Estimated by a model fitted to DFT

Within surrogate DFT-HSE06, a Cr(i)-P(Hf) pair in monoclinic HfO2 (P21/c) is found to have an E_b (neutral defects, positive means attraction) of 1.89 eV. S migration by the interstitial mechanism in SiC (F-43m) (3C, charge +1) was studied in ML-predicted DFT-HSE06, where its migration barrier equals 1.9 eV. A Hf(Zr)-Cl(O) pair in m-ZrO2 was studied in ML-DFT-HSE06 (remark: shallow levels aren't counted), where its (+/0) charge transition level above the VBM equals 4.77 eV. Within ML-estimated DFT-HSE06, an Y(In)-Si(Ga) pair in monoclinic ZnGaInO4 (P2/m) (an ordered alloy) is found to have an E_b (neutral defects, positive means attraction) of 0.11 eV.